Estimates, from a fitted model

Columns: ML-estimated band gap [electron volts]; ML-estimated low-frequency dielectric constant
O3 Si1 Tl2 = 3.2 12.6
Ba1 Bi1 K1 O3 = 2.9 14.5
Al1 Mg2 N3 Sr1 = 3.3 15.2
K2FeSn3Se8 = 1.5 12.0
B14 La4 O33 Sr6 = 6.5 10.0
Ag4 Cl1 O12 P3 Sr3 = 3.7 11.9
Cs2SnI4.9Br1.1 = 1.4 8.3
Sr₀.₅₅Ba₀.₄₅CeSn₂S₆ = 1.2 18.7
CuGa₀.₀₉In₀.₉₁Te₂ = 1.0 12.4
Cu₀.₄₁Ag₀.₅₉Al₅S₈ [Fd3̄m, no. 227] = 2.8 10.1
CdLi₂O₀.₂S₃.₈Sn = 2.9 8.0
Hg1 S4 Yb2 = 2.1 14.2
LiBiO3 = 2.4 17.7
Cu₁.₉₂S₀.₁₁₇O₀.₆₆₃N₀.₃ = 1.7 11.3
Tb2Sn0.9Ge0.1S5 [Pbam] = 1.6 21.4
GaAs0.82Bi0.18 = 0.53 15.9
Cu2 Mo1 O6 Zr1 = 1.9 15.0
As3 Cr2 K3 S12 = 1.4 9.7
Ge1 O3 Ti1 = 2.3 26.0
Al₀.₂In₀.₈As = 0.8 13.8
K₂Si₂Hg₂.₇₆Ba₀.₂₄S₈ = 2.9 12.2
Ag1 Ga1 O10 Se1 Y6 = 3.3 13.9
Ge0.05Ti0.95CdO3 = 3.7 47.9
Lu0.3Pr0.7VO4 = 3.4 11.8